{"compound": "orthorhombic SrBaZr2S6", "space_group": "Pmc21", "method": "ML-r2SCAN, quasi-harmonic to first order", "r²SCAN orientation-averaged coefficient of linear thermal expansion at room temperature [ppm/K]": 11.8}
{"compound": "cubic Zr3Ga4Sn3Te4", "space_group": "I-43m", "method": "ML-r2SCAN, quasi-harmonic to first order", "r²SCAN orientation-averaged coefficient of linear thermal expansion at room temperature [ppm/K]": 11.6}